Predictions of a model fitted to DFT for materials that may not exist (not calculations)

crystal, symmetry, functional, estimated band gap [eV]
Ti₄PuSi₃O₄F₂₄, P1, ML-G0W0 with spin-orbit coupling, 5.82
V₃InP₃Se, F222, ML-HSE06 hybrid DFT, 0.00
Bi₄OTe₃IF₃, R3̄m, ML-HSE06 hybrid DFT, 1.32
C₂₀H₂₂N₂O₁₀S₂Cu, C2/m, ML-HSE06 hybrid DFT, 3.53